## silver plutonium titanium sulfide (AgPuTiS₄) (space group Imma)
ML-r2SCAN results
Im ε_inter at ħω = 0.75 eV: 9.0

## Pt9Ag3Si5 (space group P-62m)
ML-r2SCAN results
Im ε_inter at ħω = 0.75 eV: 38.6